BaSe₂ (barium diselenide) (I4/mcm, #140), barium vacancy diffusion, ion charge: 2, path: the easiest; ML-HSE06 on a learned potential's paths; migration barrier 0.8 eV